triclinic Ga2Co2SnTeS2 [P-1]
functional: ML-r²SCANh
optical permittivity ε_opt: 16.6